Surrogate-model predictions

{"compound": "cesium chloride (110) [Pm-3m]/copper germanium selenide (010) [Cc] stack", "method": "surrogate r2SCAN+rVV10", "separation work [J/m^2]": 0.26}